Properties predicted by machine learning (not calculations)

Within ML-r2SCAN+rVV10 with HSE06 band edges, cubic RbBr(100) deposited on rhombohedral GaBO₃(101̄4) is found to have a VBO (RbBr relative to GaBO₃) of 1.89 eV.
cubic MgS(100) deposited on orthorhombic GeSe(100) was studied in ML-r2SCAN+rVV10 with HSE06 band edges, where its VBO (MgS relative to GeSe) equals -1.05 eV.
Within ML-r2SCAN+rVV10 with HSE06 band edges, cuprite Cu₂O(110) deposited on tetragonal Ba₂CaWO₆(112) is found to have a VBO (Cu₂O relative to Ba₂CaWO₆) of 2.52 eV.
Fm-3m RbH(100) on P42/mnm GeO2(100) was studied in ML-r2SCAN+rVV10 with HSE06 band edges, where its VBO (RbH relative to GeO₂) equals 3.60 eV.
Within ML-r2SCAN+rVV10 with HSE06 band edges, cubic SrF₂(111) deposited on orthorhombic ScAlN₂(010) [wurtzite (10-10)] is found to have a VBO (SrF₂ relative to ScAlN₂) of -5.23 eV.
hexagonal Li₃P(101̄0) deposited on orthorhombic Rb₂P₃(111) was studied in ML-r2SCAN+rVV10 with HSE06 band edges, where its VBO (Li₃P relative to Rb₂P₃) equals -0.06 eV.
Within ML-r2SCAN+rVV10 with HSE06 band edges, R-3m BaTiF6(10-10) on Ia-3 Sc2O3(100) is found to have a VBO (BaTiF₆ relative to Sc₂O₃) of -3.12 eV.
orthorhombic ZnGeN₂(100) deposited on monoclinic V₂O₅(001) was studied in ML-r2SCAN+rVV10 with HSE06 band edges, where its VBO (ZnGeN₂ relative to V₂O₅) equals 1.60 eV.